| compound | symmetry | theory | shear modulus [GPa] |
|---|---|---|---|
| La4RuHg | F-43m | ML-r2SCAN meta-GGA | 15.5 |